Surrogate-model predictions

ML-estimated HSE06 gives a F_i interstitial beside interstitial Cl in α-Al2O3 a binding energy of the complex formed via Cl_i(+1) + F_i(0) → Cl_i–F_i(+1) of 1.04 eV.
ML-HSE06 gives C on N's site next to interstitial Mn in β-Si3N4 (remark: shallow levels aren't counted) a thermodynamic +2/+1 level above the valence band of 1.49 eV.